Learned estimates of DFT results for known or invented materials:

Crystal	Space group	Theory	Result
MnInGaCu2Pd9	P4/mmm	ML-DFT (r2SCAN)	transport spin polarisation 23 %
SrLu2S4	Pnma	ML-r²SCAN+rVV10 shifted to the HSE06 gap	birefringence at a wavelength of 589 nm 0.057